compound & symmetry & method & ρ$_{calc}$ [g/cm^3] \\
\hline
tetragonal Cs$_{2}$MgGeSe$_{4}$ & I$\bar{4}$, no. 82 & ML-r²SCAN & 4.06 \\
trigonal LiHf$_{2}$IrO$_{6}$ & P$\bar{3}$, no. 147 & ML-r²SCAN+rVV10 & 9.6 \\
orthorhombic magnesium silicon arsenide & P2$_{1}$2$_{1}$2$_{1}$, no. 19 & ML-r²SCAN+rVV10 & 3.56 \\
La4ScTa7Sn10Rh2 & P31m & ML-r²SCAN & 9.7 \\
Sr2Cu2S3 & I-4 & ML-HSE & 4.37 \\
trigonal Fe$_{7}$Pb$_{2}$ & P$\bar{3}$m1, no. 164 & ML-r²SCAN & 9.8 \\
tetragonal CoAgMg$_{2}$ & P4/mmm, no. 123 & ML-r²SCAN & 5.60 \\
triclinic Co$_{3}$In$_{3}$P$_{4}$ & P1, no. 1 & ML-r²SCAN+rVV10 & 6.66 \\
monoclinic La$_{2}$Co$_{3}$H$_{9}$W$_{2}$ & C2/c, no. 15 & ML-r²SCAN & 8.25 \\
NaFe2Ga2H12 & P-4m2 & ML-r²SCAN & 2.98 \\
Ti4Co2Ni3 & C2/m & ML-r²SCAN & 6.91 \\
rhombohedral Sc$_{4}$Ni$_{2}$TiGa & R$\bar{3}$m, no. 166 & ML-r²SCAN & 4.88 \\
TmCoGa5 & P4/mmm & ML-r²SCAN & 8.30 \\
rhombohedral Ca$_{4}$ZnCdNiS$_{7}$ & R3m, no. 160 & ML-r²SCAN & 3.50 \\
orthorhombic Mg$_{3}$Pt$_{2}$Au$_{2}$Si$_{4}$ & Immm, no. 71 & ML-r²SCAN & 8.61 \\
hexagonal Sc$_{3}$Ag$_{3}$Au$_{2}$ & P$\bar{6}$2m, no. 189 & ML-r²SCAN & 9.1 \\